Estimates for ideal, clean interfaces

| formula | functional | remark | ideal work of separation [J/m²] |
|---|---|---|---|
| perovskite KMgH3(110)/tetragonal CuAlSe2(110) interface | ML-r2SCAN+rVV10 | - | 1.17 |
| tetragonal Ni3P(100)/tetragonal WSi2(001) interface | ML-r2SCAN+rVV10 | - | 3.71 |
| WC-type MoP(10-10)/hexagonal PdTe(10-11) interface | ML-r2SCAN+rVV10 | - | 1.63 |
| bcc Ta(110)/monoclinic Ga2O3(100) interface | ML-r2SCAN+rVV10 | this method failed a lab check: work of separation | 2.08 |
| Fm-3m ScB12(100) on P42/nmc HfO2(001) | ML-r2SCAN+rVV10 | this method failed a lab check: work of separation | 2.16 |
| cubic TaN(100)/Td-WTe2(001) interface | ML-r2SCAN+rVV10 | - | 1.14 |
| Pm-3m FeNi3(100) on Cmc21 K2Se3(010) | ML-r2SCAN+rVV10 | this method failed a lab check: work of separation | 2.63 |
| orthorhombic Ir2Si(001)/γ′-Cu3Al(021) interface | ML-r2SCAN+rVV10 | - | 4.01 |
| hexagonal Hf(0001)/C15 ZrW2(110) interface | ML-r2SCAN+rVV10 | - | 4.75 |
| MAX-phase Ti2GaN(0001)/orthorhombic PbO(100) interface | ML-r2SCAN+rVV10 | this method failed a lab check: work of separation | 1.04 |
| δ-NbN(100)/monoclinic Ta2Se3(10-1) interface | ML-r2SCAN+rVV10 | - | 1.12 |
| cubic Cu3NbSe4(100)/tetragonal HfO2(001) interface | ML-r2SCAN+rVV10 | - | 0.64 |